Compound & Symmetry & Theory & Estimated band gap [eV] \\
\hline
AlCl₂F & #71 & ML-hybrid DFT (HSE06) & 6.76 \\
As₃Mn₁₂PSe₆ & #8 & ML-hybrid DFT (HSE06) & 1.67 \\
KLiYF5 & P21/c & ML-hybrid DFT (HSE06) & 9.52 \\
Br₂Cr₂CuNiO₈ & #160 & ML-hybrid DFT (HSE06) & 0.00 \\
Rb5In4I9 & P4/mmm & ML-hybrid DFT (HSE06) & 1.97 \\
Co₂Sb₂VY & #31 & ML-hybrid DFT (HSE06) & 1.13 \\
MoO₆Te & #11 & ML-DD-r2SCANH with spin-orbit coupling & 3.85 \\
clinosafflorite (cobalt diarsenide) & - & ML-GW (G₀W₀@HSE06) & 0.46 \\
CaAg(NO3)2 & C2/c & ML-hybrid DFT (HSE06) & 1.65 \\
Tl2Ce4O11 & P21/c & ML-hybrid DFT (HSE06) & 3.00 \\
BaSrZrSe4 & P21/m & ML-hybrid DFT (HSE06) & 2.66 \\
Fr2NaCoCl6 & Immm & ML-hybrid DFT (HSE06) & 2.13 \\
CsBaF3 & Pm-3m & ML-hybrid DFT (HSE06) & 7.60 \\
Fr₃GeMg₅Sb₃ & #160 & ML-hybrid DFT (HSE06) & 1.09 \\
caesium magnesium chloride & #194 & ML-hybrid DFT (HSE06) & 6.67 \\
GdGeLiN₄Sn & #82 & ML-hybrid DFT (HSE06) & 3.14 \\
Nb₄O₃₂SnSr₂₃ & #8 & ML-hybrid DFT (HSE06) & 1.25 \\
C₃₆H₃₀Cl₂MnO₂Sb₂ & #1 & ML-hybrid DFT (HSE06) & 3.23 \\
Ba₄Cd₂Hg₆O₁₀Se₅Zn₃ & #8 & ML-hybrid DFT (HSE06) & 1.58 \\
AgCl₂Na & #166 & ML-hybrid DFT (HSE06) & 4.06 \\
Ga₂HgLi₆Np₃Se₁₃ & #4 & ML-hybrid DFT (HSE06) & 1.58 \\
C₄H₆Br₂FeN₂O₂ & #7 & ML-hybrid DFT (HSE06) & 3.26 \\
CaHInMnOS₃ & #164 & ML-HSEsol & 2.15 \\
BrCd₁₂H₁₇OZn & #2 & ML-hybrid DFT (HSE06) & 1.39 \\